Neural-network predictions for known or invented materials (not first-principles results)

With ML-r2SCAN+rVV10 with HSE06 band edges, we obtain for an orthorhombic Cd$_2$GeAs$_4$(001)/tetragonal AcOBr(001) junction a valence band discontinuity ΔE$_v$ (positive if higher in Cd$_2$GeAs$_4$) of 2.6 eV.

Calculations on C vacancy in C14H8Cu2As6O [C2/c] with ML-r2SCAN+rVV10 with HSE06 band edges (remark: further charges may be stable) yield an acceptor ionization energy (0/-1) of 1.1 eV.

Calculations on hexagonal LaGa$_2$(0001) on a tetragonal BaMoO$_4$(001) substrate with ML-r2SCAN+rVV10 (remark: this method failed a lab check) yield an interface separation energy of 1.5 J/m2.

With ML-r2SCAN, we obtain for ordered inverse spinel Zn$_2$SnO$_4$ [P4$_1$22, #91] a bulk modulus B of 165 GPa.

With ML-r2SCAN, we obtain for Zr$_2$Co$_3$Ni [R-3m, #166] a Drude plasma energy ħΩ_p of 3.2 eV.

With ML-r2SCAN, we obtain for NaAgSn$_2$Cl$_6$ [R3, #146] a bulk modulus B of 13 GPa.

Calculations on NiGa on InAs(110) with ML-r2SCAN yield a γ$_{int}$ of 0.9 J/m2.

With ML-r2SCAN with HSE06's shift, we obtain for amorphous silicon aluminum boron oxynitride (Al/(Si+Al+B) = 0.37, B/(Si+Al+B) = 0.22, N/(N+O) = 0.72) (remark: a learned potential made the glass; this method failed a lab check) a predicted Tauc bandgap E$_g$ of 4.7 eV.

Calculations on the point defect Vac$_{O}$ in CsSm(CO$_3$)$_2$ [C2/c, #15] with ML-DD-RSH-CAM (remark: further charges may be stable; 4f levels left out) yield an acceptor ionization energy (0/-1) of 7.7 eV.

Calculations on 1L-SnS$_2$ in contact with TiS$_2$ with ML-r2SCAN+rVV10 with HSE06 band edges (remark: this method failed a lab check) yield an E$_c$ − E$_F$ at the interface of 0.9 eV.

With ML-r2SCAN, we obtain for Bi/I site exchange in BiIO$_3$ [Pnma, #62] (charge: 0) a site-exchange energy for two neighboring atoms of 1.4 eV.

Calculations on an Ir(001) coating on CuAl2-type Ta$_2$Si(101) with ML-r2SCAN+rVV10 (remark: this method failed a lab check) yield a work of interfacial separation per unit area of 5.9 J/m2.